Predictions of a model fitted to DFT (not calculations)

formula  symmetry  functional  surface energy per unit area [J m-2]
HfTi4N4(310) slab  I4/m, #87  ML-DFT-r2SCAN  1.69
MoRh2Pd(010) slab  Pmmn, #59  ML-DFT-r2SCAN  2.27
NbHf2Sb(101) slab  I-4, #82  ML-DFT-r2SCAN  1.69
ZrTiPd(102) slab  I4mm, #107  ML-DFT-r2SCAN  1.88